TmIn3 (100) (Pm-3m)/AlAs (110) (F-43m) Schottky contact by ML-r2SCAN+rVV10 with HSE06 band edges (remark: this method failed a lab check; 4f levels left out) → electron injection barrier 0.83 eV
V (110) (Im-3m)/MgAl2O4 (111) (Fd-3m) Schottky contact, coincidence cell 3 by ML-r2SCAN+rVV10 with HSE06 band edges (remark: this method failed a lab check) → electron injection barrier 2.07 eV
P63/mmc Zr(0001) on Pnma Sr3SiO(100) by ML-r2SCAN+rVV10 with HSE06 band edges (remark: this method failed a lab check) → electron injection barrier 0.66 eV
Ti (0001) (P63/mmc)/BaO (100) (Fm-3m) Schottky contact, coincidence cell 2 by ML-r2SCAN+rVV10 with HSE06 band edges (remark: this method failed a lab check) → electron injection barrier 0.03 eV
Cu (100) (Fm-3m)/Lu2O3 (110) (Ia-3) Schottky contact by ML-r2SCAN+rVV10 with HSE06 band edges (remark: this method failed a lab check) → electron injection barrier 2.24 eV
Cmcm ZrSi2(010) on Pnma GdAlO3(100) by ML-r2SCAN+rVV10 with HSE06 band edges (remark: this method failed a lab check; 4f levels left out) → electron injection barrier 2.35 eV
TaO2 (110) (P42/mnm)/V2O5 (100) (Pnma) Schottky contact by ML-r2SCAN+rVV10 with HSE06 band edges (remark: this method failed a lab check) → electron injection barrier 0.48 eV
VN (100) (Fm-3m)/Bi2O2S (011) (Pnnm) Schottky contact, coincidence cell 2 by ML-r2SCAN+rVV10 with HSE06 band edges (remark: this method failed a lab check) → electron injection barrier -0.52 eV
P63/mmc AuSn(0001) on Cmc21 SrBi2Ta2O9(100) by ML-r2SCAN+rVV10 with HSE06 band edges (remark: this method failed a lab check) → electron injection barrier 0.52 eV
Pm-3m Fe4N(100) on Pm-3m SrTiO3(100) by ML-r2SCAN+rVV10 with HSE06 band edges (remark: this method failed a lab check) → electron injection barrier 0.47 eV
Fm-3m Rh(111) on I4/mmm Ba2ZnN2(001) by ML-r2SCAN+rVV10 with HSE06 band edges (remark: this method failed a lab check) → electron injection barrier 1.01 eV
Ta2Si (101) (I4/mcm)/CaO (100) (Fm-3m) Schottky contact by ML-r2SCAN+rVV10 with HSE06 band edges (remark: this method failed a lab check) → electron injection barrier 1.21 eV
I4/mmm MoSi2(001) on Fd-3m Ag2MoO4(110) by ML-r2SCAN+rVV10 with HSE06 band edges (remark: this method failed a lab check) → electron injection barrier 1.64 eV
TaAs2 (20-1) (C2/m)/Al2O3 (01-12) (R-3c) Schottky contact by ML-r2SCAN+rVV10 with HSE06 band edges (remark: this method failed a lab check) → electron injection barrier 4.24 eV
MoP (10-11) (P-6m2)/AlAs (110) (F-43m) Schottky contact by ML-r2SCAN+rVV10 with HSE06 band edges (remark: this method failed a lab check) → electron injection barrier 0.87 eV
Lu (10-10) (P63/mmc)/ZnS (0001)A (P63mc) [4H polytype] Schottky contact by ML-r2SCAN+rVV10 with HSE06 band edges (remark: this method failed a lab check) → electron injection barrier 1.24 eV
Mo3Si (110) (Pm-3n)/Li3Sb (100) (Fm-3m) Schottky contact by ML-r2SCAN+rVV10 with HSE06 band edges (remark: this method failed a lab check) → electron injection barrier 0.50 eV
Zr2InN (0001) (P63/mmc)/PtGeSe (010) (Pca21) Schottky contact by ML-r2SCAN+rVV10 with HSE06 band edges (remark: this method failed a lab check) → electron injection barrier 0.23 eV
Y2C (10-14) (R-3m)/ZrO2 (110) (Fm-3m) Schottky contact, coincidence cell 3 by ML-r2SCAN+rVV10 with HSE06 band edges (remark: this method failed a lab check) → electron injection barrier 0.62 eV
P63/mmc Lu(0001) on I-4 ZnGa2Se4(100) by ML-r2SCAN+rVV10 with HSE06 band edges (remark: this method failed a lab check) → electron injection barrier 0.86 eV
P-3m1 Sc2C(0001) on Pm-3m BaZrO3(100) by ML-r2SCAN+rVV10 with HSE06 band edges (remark: this method failed a lab check) → electron injection barrier 0.20 eV
Cd (0001) (P63/mmc)/Th3Sb4 (110) (I-43d) Schottky contact by ML-r2SCAN+rVV10 with HSE06 band edges (remark: this method failed a lab check) → electron injection barrier -0.21 eV
C2/m Nb2Se(001) on Pbcn Rh2O3(001) by ML-r2SCAN+rVV10 with HSE06 band edges (remark: this method failed a lab check) → electron injection barrier 0.95 eV
Cu (111) (Fm-3m)/NaO (10-10) (P-62m) Schottky contact by ML-r2SCAN+rVV10 with HSE06 band edges (remark: this method failed a lab check) → electron injection barrier 1.64 eV